Surrogate-model predictions

LaSF (001) on a BeTe (110) substrate by ML-r2SCAN+rVV10 → work of separation W_sep 0.4 J/m^2